Surrogate-model predictions

ML-estimated r²SCAN+rVV10 run on P3121 GaPO4(0001) on P63/mmc MnTe(10-12) finished: work of separation = 1.33 J/m²
ML-estimated r²SCAN+rVV10 run on orthorhombic perovskite NaMgF3(001) covered by bcc V(100) (remark: this method failed a lab check: work of separation) finished: work of separation = 1.04 J/m²